Read every value below as a machine-learned estimate of what the stated method would give, not as a calculation or measurement. Some random noise has been added.

The predicted pair binding energy (neutral charge states, negative if unbound) for rock-salt MgO containing C occupying one O site and the Sb-on-O substitution as nearest neighbours, using ML-predicted HSE06, is 1.8 eV.
Within the ML-predicted r2SCAN approximation, the segregation energy (energy change on moving the dopant from inside the semiconductor to its most stable interface site) for a single Nb interstitial at the TaNi2 (relaxed from COD 1522278)/SiGe(001) interface (remark: an idealized interface) takes the value about -2.2 eV.
According to ML-predicted HSE06, the binding energy (neutral pair relative to its separate neutral parts, positive if bound) for bixbyite Sc2O3 containing an extra Cu atom between lattice sites and N at a site normally held by O as nearest neighbours equals 4.2 eV.
At the ML-predicted HSE06 level, the defect-defect binding energy for monolayer WS2 with a vacancy on the S sublattice sitting right next to one B atom adsorbed on the sheet (remark: all defects neutral) is about 4.0 eV.
In the ML-predicted HSE06 description of wurtzite AlN with substitutional La on the Al site sitting right next to the Al vacancy, the pair binding strength (energy by which the neutral pair lies below its separate neutral constituents) is 1.0 eV.
We consider an extra Ta atom between lattice sites in the interfacial region of Zr5Pb3/Si(001) (remark: an idealized interface), for which the ML-predicted r2SCAN energy of segregation (dopant at the optimal interface site minus dopant in the semiconductor) is -2.0 eV.
With the ML-predicted r2SCAN functional, the segregation energy per dopant atom for one Zn atom in an interstitial position at the Si(111) face beneath a layer of Pt2Si (remark: an idealized interface) works out to -2.33 eV.
Going by ML-predicted HSE06, the pair binding strength (energy by which the neutral pair lies below its separate neutral constituents) for the first-neighbour pair formed by an interstitial Pt atom and an extra vanadium atom between lattice sites in HfSiO4 should be 1.6 eV.
